BaZn2Hf2O7 (No. 139); ML-r2SCAN; valence-band hole effective mass 1.3 mₑ
alpha-chromium, dilute Cu impurity; ML-r2SCAN; solution energy relative to the elemental solute 0.9 eV
Si/a-Y0.6Ge0.4O1.24N0.31 interface; ML-r2SCAN with hybrid band edges (remark: a learned potential made the glass; this method failed a lab check); electron barrier height 1.2 eV
Mg2B2Si6C7Se3(0001) surface (No. 164); ML-r2SCAN+rVV10; γ_surf 0.1 J/m²
niobium aluminum hafnium oxide glass (Al/(Nb+Al+Hf) = 0.28, Hf/(Nb+Al+Hf) = 0.19); ML-r2SCAN+rVV10 (remark: a learned potential made the glass); mass density (ρ) 5.1 g/cm^3
Sr2O(CN2) (No. 15); ML-HSE06; estimated band gap 4.9 eV
ScPd6In8 (No. 186); ML-r2SCAN; unscreened plasma frequency 4.1 eV
Lu2Ba2PtSi3C4 (No. 115); ML-r2SCAN; bulk elastic modulus 95 GPa
Li4Hf2GeTe6Se3 (No. 14); ML-r2SCAN and r2SCAN+rVV10; static dielectric constant κ 21
BaSr7Ac8Ga8Ti8S48 (F-43m); ML-PBE0; high-frequency dielectric constant ε∞ 6.1
amorphous Y0.9Nb0.1O1.6 on 4H-SiC; ML-r2SCAN with hybrid band edges (remark: a learned potential made the glass; this method failed a lab check); electron barrier height -0.1 eV
W-Ti-Mg glass (24 at.% Ti and 13 at.% Mg, balance W); ML-r2SCAN (remark: a learned potential made the glass); mass density (ρ) 12.9 g/cm^3